{"compound": "Os(0001) coating on lithiophosphate-structured Li₃PO₄(110)", "method": "ML-r²SCAN+rVV10 with HSE06 band edges", "n-type SBH [eV]": 4.76}
{"compound": "PrCr₂Fe₂Rh₂", "space_group": "R3̄m", "method": "ML-r²SCAN", "remark": "4f levels left out", "predicted band-gap energy [eV]": 0.00}
{"compound": "P213 OsSi(100) on Pmc21 ScAlN2(110) [wurtzite (10-10)]", "method": "ML-r²SCAN+rVV10 with HSE06 band edges", "valence band offset (OsSi relative to ScAlN₂) [eV]": 2.16}
{"compound": "BaBr₂·H₂O", "space_group": "Pnma", "system": "antisite Br on the Ba sublattice, in the growth that favours it most", "method": "ML-r²SCAN with HSE06 band edges", "remark": "further charges may be stable", "energy of defect formation with the Fermi level at the gap centre [eV]": 1.71}